Estimates for ideal, clean interfaces

formula, theory, remark, result
NbIr3(111) [Pm-3m] with a TiAl(101) [P4/mmm] overlayer, ML-r²SCAN+rVV10, -, work of separation (WoS) 5.46 J/m2
GaAs(111)B [F-43m] with a Co2FeAl(111) [Fm-3m] overlayer, ML-r²SCAN+rVV10, this method failed a lab check: work of separation, work of separation (WoS) 3.28 J/m2
Ta(110) on an Y2SiO5(001) substrate, ML-r²SCAN+rVV10, this method failed a lab check: a work of adhesion's change between two substrates, interfacial cleavage energy 1.35 J/m2
I41md NbAs(103) on Pnma Ni2Si(100), ML-r²SCAN+rVV10, -, work of separation (WoS) 2.73 J/m2
LaYO3(110) [Pnma] with a PbS(110) [Fm-3m] overlayer, ML-r²SCAN+rVV10, -, work of separation (WoS) 0.81 J/m2
Os(10-10) [P63/mmc] with a NbTe4(110) [P4/mcc] overlayer, ML-r²SCAN+rVV10, -, work of separation (WoS) 1.98 J/m2
Cu2ZnGeTe4(001) [I-4] with a CoO(100) [Fm-3m] overlayer, ML-r²SCAN+rVV10, -, work of separation (WoS) 0.96 J/m2
ZrSi2(021) [Cmcm] with an Ir3Si4(100) [Pnma] overlayer, ML-r²SCAN+rVV10, -, work of separation (WoS) 2.74 J/m2
Fd-3m NdPt2(110) on P63/mcm Zr5Si3(10-10), ML-r²SCAN+rVV10, -, work of separation (WoS) 4.12 J/m2
ZnGa2O4(100) [Fd-3m] with a PtGeSe(010) [Pca21] overlayer, ML-r²SCAN+rVV10, -, work of separation (WoS) 1.34 J/m2
PbBr2(001) [Pnma] with a CuI(0001)B [P63mc] overlayer, ML-r²SCAN+rVV10, -, work of separation (WoS) 0.21 J/m2
Fm-3m LaH2(111) on P4/n SrBr2(100), ML-r²SCAN+rVV10, this method failed a lab check: work of separation, work of separation (WoS) 0.71 J/m2